Estimates, from a fitted model

Columns: ML-estimated linear thermal expansion coefficient [10⁻⁶/K]; ML-estimated formation enthalpy [eV/atom]
Fe2.78Si0.22O4 [Fd-3m, cubic]: 10 -1.78
Cd0.96Mg0.04 intermetallic: 30 -0.02
Cs3AgW2O8: 23 -2.06
Mn2MgAs2 (manganese magnesium arsenide): 14 -0.53
Ni2Ag2TeO6: 13 -0.99
Zr3GeC2: 7.5 -1.02
CaTa2Bi2Se9: 13 -0.80
Zn0.61Mn0.39 intermetallic [Fm-3m, cubic]: 20 -0.11
Al2.01SiO5.3F0.7H0.43: 7.0 -3.26
KAs2 (potassium arsenide) [C2/m, monoclinic]: 29 -0.41
Cu0.8Mn0.2 intermetallic: 17 0.01
ZnTe2O6F2: 14 -1.43
LuO2Rh2C: 9 -1.53
CoSe4 (cobalt selenide): 14 -0.27
AlC4GeTi6: 9 -0.89
CsYbS2O8 [C2/c, monoclinic]: 15 -2.31
Si2CN: 3.6 -0.66
Ba3Al2(GeO4)3: 8.0 -2.87
Zn2Nb3ZrGd3O16: 8 -3.16
KGd(TeO4)2: 12 -1.92
KAgN2: 30 0.16
CdTlMo: 12 0.26
Hf8.94Zr0.06Mo4NiO0.84: 8 -0.48
RbAgS (rubidium silver sulfide): 28 -0.79